Properties predicted by machine learning for real and hypothetical materials:

- film of SiSe₂ (100) [Ibam] on MoTe₂ (0001) [P6₃/mmc], lattice match 2: ML-r2SCAN+rVV10 (remark: this method failed a lab check) work of separation 0.19 J/m²
- K2CAs2O6 (P-3m1): ML-r2SCAN+rVV10 estimated band gap 3.99 eV
- KRb₃SnO₄ (#31): ML-r²SCAN estimated band gap 2.97 eV
- melt-quenched amorphous Y₉As₁₈P₉Se₆₄ (at.%): ML-r2SCAN+rVV10 (remark: a learned potential made the glass) per-atom formation energy -0.29 eV per atom